Estimates for ideal, clean interfaces

When Cu(100) (Fm-3m) on a CuAlTe<sub>2</sub>(110) (I-42d) substrate is calculated with estimated r2SCAN+rVV10 (remark: this method failed a lab check: work of separation), the work of separation per unit area is 1.4 J/m^2.

When Y<sub>2</sub>BiO<sub>2</sub>(101) (I4/mmm) on a ZrRh<sub>3</sub>(100) (Pm-3m) substrate is calculated with estimated r2SCAN+rVV10, the work of separation per unit area is 2.1 J/m^2.

We ran estimated r2SCAN+rVV10 on Pt(110) (Fm-3m) on an YSi(001) (Cmcm) substrate and found that its work of separation per unit area is 5.1 J/m^2.

We ran estimated r2SCAN+rVV10 on Zr(0001) in contact with Mo<sub>2</sub>N(001) (anti-anatase type) (remark: this method has passed no lab check, and failed one on pairs that react) and found that its interface separation energy is 4.3 J/m^2.

When TiAl(110) (P4/mmm) on a LaCuOSe(101) (P4/nmm) substrate is calculated with estimated r2SCAN+rVV10 (remark: this method failed a lab check: work of separation), the work of separation per unit area is 1.8 J/m^2.

We ran estimated r2SCAN+rVV10 on Hf(0001) in contact with TiAl-terminated Ti<sub>3</sub>AlN(111) (antiperovskite type) (remark: this method has passed no lab check, and failed one on pairs that react) and found that its interface separation energy is 3.9 J/m^2.

We ran estimated r2SCAN+rVV10 on Fm-3m Co2MnSi(110) on Cmcm ZrSi2(021) and found that its work of separation per unit area is 3.3 J/m^2.

When TbZn(110) (Pm-3m) on a CdSe(11-20) (P6<sub>3</sub>mc) substrate is calculated with estimated r2SCAN+rVV10 (remark: this method failed a lab check: work of separation), the work of separation per unit area is 1.5 J/m^2.

When Im-3m V(110) on R-3m KErS2(0001) is calculated with estimated r2SCAN+rVV10 (remark: this method failed a lab check: work of separation), the work of separation per unit area is 0.4 J/m^2.

We ran estimated r2SCAN+rVV10 on Cmcm LaRh(001) on P63/mmc InGaO3(0001) (remark: this method failed a lab check: work of separation) and found that its work of separation per unit area is 3.6 J/m^2.

When Cmcm CrB(010) on P6/mmm YCu5(10-10) is calculated with estimated r2SCAN+rVV10, the work of separation per unit area is 3.4 J/m^2.

When FeSn(20-21) (P6/mmm) on a Co(0001) (P6<sub>3</sub>/mmc) substrate is calculated with estimated r2SCAN+rVV10, the work of separation per unit area is 3.1 J/m^2.

We ran estimated r2SCAN+rVV10 on Cu(100) (Fm-3m) on a V<sub>3</sub>B<sub>4</sub>(001) (Immm) substrate and found that its work of separation per unit area is 3.6 J/m^2.

We ran estimated r2SCAN+rVV10 on TaSb<sub>2</sub>(10-1) (C2/m) on an In(101) (I4/mmm) substrate and found that its work of separation per unit area is 0.9 J/m^2.

We ran estimated r2SCAN+rVV10 on VRh<sub>3</sub>(100) (Pm-3m) on a MgAg(110) (Pm-3m) substrate and found that its work of separation per unit area is 3.5 J/m^2.

We ran estimated r2SCAN+rVV10 on Os(0001) (P6<sub>3</sub>/mmc) on a NdTe(100) (Fm-3m) substrate and found that its work of separation per unit area is 2.5 J/m^2.

When Fm-3m SrO(100) on R-3m KLaO2(10-14) is calculated with estimated r2SCAN+rVV10, the work of separation per unit area is 1.4 J/m^2.

When Cd(10-11) (P6<sub>3</sub>/mmc) on a SnTe(110) (Fm-3m) substrate is calculated with estimated r2SCAN+rVV10 (remark: this method failed a lab check: work of separation), the work of separation per unit area is 0.7 J/m^2.

When PtSe<sub>2</sub>(0001) (P-3m1) on a CuSe<sub>2</sub>(001) (Pnnm) substrate is calculated with estimated r2SCAN+rVV10, the work of separation per unit area is 0.3 J/m^2.

When Pnma Co2Si(100) on Pbcn Mo2C(101) is calculated with estimated r2SCAN+rVV10, the work of separation per unit area is 5.3 J/m^2.

When P6/mmm NbB2(10-11) on Pm-3m PaIr3(100) is calculated with estimated r2SCAN+rVV10, the work of separation per unit area is 4.4 J/m^2.

When Bi<sub>3</sub>Se<sub>4</sub>(0001) (R-3m) on a Ni<sub>2</sub>Ge(100) (Pnma) substrate is calculated with estimated r2SCAN+rVV10, the work of separation per unit area is 1.3 J/m^2.

When NaN<sub>3</sub>(01-12) (R-3m) on a BaO<sub>2</sub>(001) (I4/mmm) substrate is calculated with estimated r2SCAN+rVV10, the work of separation per unit area is 0.4 J/m^2.

When LuS(100) (Fm-3m) on a NiSb(10-11) (P6<sub>3</sub>/mmc) substrate is calculated with estimated r2SCAN+rVV10, the work of separation per unit area is 2.1 J/m^2.

When Pt(111) in contact with B<sub>2</sub>O<sub>3</sub>(01−11) (trigonal boria type) is calculated with estimated r2SCAN+rVV10 (remark: this method failed a lab check: a work of adhesion's change between two substrates), the interface separation energy is 0.4 J/m^2.

We ran estimated r2SCAN+rVV10 on AlTi<sub>4</sub>N<sub>3</sub>(0001) (P6<sub>3</sub>/mmc) on a NdZn(111) (Pm-3m) substrate and found that its work of separation per unit area is 3.2 J/m^2.

We ran estimated r2SCAN+rVV10 on Ti<sub>3</sub>AlN(110) (Pm-3m) on a TmAu(110) (Pm-3m) substrate and found that its work of separation per unit area is 3.1 J/m^2.

When Pb<sub>2</sub>ZrTiO<sub>6</sub>(100) (I4mm) [perovskite (110)] on a CdSnP<sub>2</sub>(110) (I-42d) substrate is calculated with estimated r2SCAN+rVV10, the work of separation per unit area is 1 J/m^2.

We ran estimated r2SCAN+rVV10 on CoGe(001) (C2/m) on a CaCl<sub>2</sub>(010) (Pnnm) substrate (remark: this method failed a lab check: work of separation) and found that its work of separation per unit area is 0.8 J/m^2.

We ran estimated r2SCAN+rVV10 on P63/mmc Ta2AlC(0001) on 6H SiC(0001)A (remark: this method failed a lab check: work of separation) and found that its work of separation per unit area is 5.2 J/m^2.

When NiS(11-20) (R3m) on a Ta<sub>3</sub>B<sub>2</sub>(100) (P4/mbm) substrate is calculated with estimated r2SCAN+rVV10, the work of separation per unit area is 3.3 J/m^2.

We ran estimated r2SCAN+rVV10 on Ce(001) in contact with WB(110) (α-MoB type) (remark: this method has passed no lab check, and failed one on pairs that react) and found that its interface separation energy is 3.4 J/m^2.